These calculated values have been blurred a little, so none is exact.

If you need the W_sep (unrelaxed) for Pt3Si on amorphous HfO2 (remark: a learned potential made the glass), approximate DFT-r2SCAN gives 1.84 J m-2.
Property: Wad (unrelaxed); system: monolayer α-In2Se3 (octahedral In down) on TiS2; approximate r²SCAN+rVV10 value: about 0.2 J m-2.
Evaluating the Wad (unrelaxed) for monolayer SnS2 on Cu3Au(111) (remark: the sheet didn't stay whole) with approximate r²SCAN+rVV10 gives about 1.73 J m-2.
We report the approximate DFT-r2SCAN W_sep (unrelaxed) for Cd3W on amorphous ZrO2 (remark: a learned potential made the glass) as about 0.8 J m-2.
For crystalline MoTiN2 on amorphous ZrO2 with 4.5 O/nm² between them (remark: a learned potential made the glass), the W_sep (unrelaxed) at the approximate DFT-r2SCAN level of theory is 4.9 J m-2.
With the approximate r²SCAN+rVV10 functional, the Wad (unrelaxed) for Bi (01-12)/ML SnS works out to about 0.98 J m-2.
